Estimates, from a fitted model

# ML-estimated bulk modulus [GPa]; ML-estimated room-temperature thermal conductivity [W/(cm K)]; ML-estimated formation enthalpy [eV/at.]; ML-estimated elastic modulus E [GPa]
BrCl (bromine monochloride) = 7.5 0.0124 -0.12 11.9
HfYbKS4 = 44.0 0.0157 -1.94 55
Sn7Mn3 [Im-3m, No. 229] = 61 0.097 -0.06 92
Rh4LaSi12 [Im-3, No. 204] = 153 0.081 -0.53 193
Tb2Se3 (terbium(III) selenide) [Pnma, No. 62] = 75 0.0131 -2.11 86
Cs0.98Li1.02MgC2O6 = 45.0 0.0186 -2.17 62
Bi2FeO6 = 145 0.058 -1.19 154
Ru4PrS12 = 110 0.0467 -0.78 152